Estimated by a model fitted to DFT

formula	symmetry	system	functional	result
zinc-blende GaP	F4̄3m	Se substitutional on P paired with a Sn substitutional on Ga (Se_{P}–Sn_{Ga})	ML-predicted HSE06	E_bind (Fermi energy at the valence band edge, energy released on pairing) -0.57 eV
InGaZnO₄	P2/m	As substitutional on Ga paired with a Be substitutional on Ga (As_{Ga}–Be_{Ga}), ordered alloy structure	ML-estimated HSE06	E_bind (neutral defects, energy released on pairing) 2.56 eV
h-BN	P63/mmc	Zn on B's site next to interstitial Cr	ML-HSE06	E_bind (Fermi energy at the valence band edge, energy released on pairing) 1.55 eV
α-Al₂O₃	R3̄c	Ga substitutional on Al paired with a Li substitutional on Al (Ga_{Al}–Li_{Al})	surrogate HSE06	E_bind (Ga_{Al}× + Li_{Al}× → (Ga_{Al}–Li_{Al})×, energy released on pairing) 0.09 eV
antiferrodistortive SrTiO₃	-	F substitutional on O paired with a W substitutional on Sr (F_{O}–W_{Sr})	ML-HSE06	E_bind (neutral defects, energy released on pairing) 0.12 eV
β-Ga2O3	C2/m	Na on Ga's site next to Sn on Ga's site	ML-predicted HSE06	E_bind (Na_{Ga}× + Sn_{Ga}• → (Na_{Ga}–Sn_{Ga})•, energy released on pairing) 0.21 eV
α-quartz SiO₂	P3₂21	Mg substitutional on Si paired with a Si-site vacancy (Mg_{Si}–V_{Si})	surrogate HSE06	E_bind (Mg_{Si}′′ + V_{Si}′′′ → (Mg_{Si}–V_{Si})′′′′′, energy released on pairing) -2.24 eV
polar orthorhombic HfO₂	Pca2₁	Sc substitutional on Hf paired with a Si substitutional on Hf (Sc_{Hf}–Si_{Hf})	ML-estimated HSE06	E_bind (Sc_{Hf}• + Si_{Hf}• → (Sc_{Hf}–Si_{Hf})••, energy released on pairing) 0.37 eV
hexagonal La₂O₃	P3̄m1	Al substitutional on La paired with a C substitutional on La (Al_{La}–C_{La})	ML-HSE06	E_bind (Al_{La}× + C_{La}′′′ → (Al_{La}–C_{La})′′′, energy released on pairing) 0.55 eV
w-AlN	-	Ga substitutional on N paired with a Zn substitutional on Al (Ga_{N}–Zn_{Al})	ML-estimated HSE06	E_bind (Ga_{N}••• + Zn_{Al}× → (Ga_{N}–Zn_{Al})•••, energy released on pairing) 3.53 eV
4H-SiC	-	P substitutional on Si paired with a Sb substitutional on Si (P_{Si}–Sb_{Si})	surrogate HSE06	E_bind (Fermi energy at mid-gap, energy released on pairing) -0.43 eV
alpha-Ge	-	monovacancy paired with the Cr interstitial (V_{Ge}–Crᵢ)	surrogate HSE06	E_bind (V_{Ge}′′′ + Crᵢ• → (V_{Ge}–Crᵢ)′′, energy released on pairing) 2.58 eV
Cu2O	Pn-3m	Al on Cu's site next to S on O's site	estimated HSE06	E_bind (Al_{Cu}× + S_{O}× → (Al_{Cu}–S_{O})×, energy released on pairing) -0.03 eV
c-In₂O₃	-	Ca substitutional on In paired with the Co interstitial (Ca_{In}–Coᵢ)	ML-HSE06	E_bind (Fermi energy at mid-gap, energy released on pairing) 1.16 eV
monoclinic ZrO2	P21/c	As on Zr's site next to interstitial O	estimated HSE06	E_bind (neutral defects, energy released on pairing) 1.04 eV
zinc-blende SiGe	F-43m	C on Si's site next to interstitial Ni, an ordered alloy	ML-estimated HSE06	E_bind (C_{Si}× + Niᵢ× → (C_{Si}–Niᵢ)×, energy released on pairing) 0.2 eV
rutile TiO₂	-	Mo substitutional on Ti paired with a S substitutional on O (Mo_{Ti}–S_{O})	surrogate HSE06	E_bind (Mo_{Ti}•• + S_{O}•••••• → (Mo_{Ti}–S_{O})••••••••, energy released on pairing) -0.79 eV
wurtzite GaN	-	C substitutional on Ga paired with a F substitutional on N (C_{Ga}–F_{N})	estimated HSE06	E_bind (C_{Ga}• + F_{N}× → (C_{Ga}–F_{N})•, energy released on pairing) 2.09 eV
diamond (C)	-	substitutional Bi atom paired with a substitutional Co atom (Bi_{C}–Co_{C})	ML-estimated HSE06	E_bind (Fermi energy at the conduction band edge, energy released on pairing) 1.04 eV
wurtzite BeO	-	Ga substitutional on Be paired with a Si substitutional on Be (Ga_{Be}–Si_{Be})	estimated HSE06	E_bind (Ga_{Be}′ + Si_{Be}× → (Ga_{Be}–Si_{Be})′, energy released on pairing) 1.26 eV
ZrSiO4	I41/amd	B on Si's site next to interstitial N	ML-estimated HSE06	E_bind (B_{Si}′ + Nᵢ′ → (B_{Si}–Nᵢ)′′, energy released on pairing) -0.11 eV
wurtzite ZnO	P6₃mc	I substitutional on O paired with the C interstitial (I_{O}–Cᵢ)	ML-HSE06	E_bind (Fermi energy at mid-gap, energy released on pairing) -0.51 eV
zinc-blende AlAs	F4̄3m	Nb substitutional on Al paired with an As-site vacancy (Nb_{Al}–V_{As})	ML-predicted HSE06	E_bind (Nb_{Al}• + V_{As}• → (Nb_{Al}–V_{As})••, energy released on pairing) 0.57 eV
α-SnO	P4/nmm	As substitutional on O paired with a N substitutional on O (As_{O}–N_{O})	estimated HSE06	E_bind (neutral defects, energy released on pairing) 0.57 eV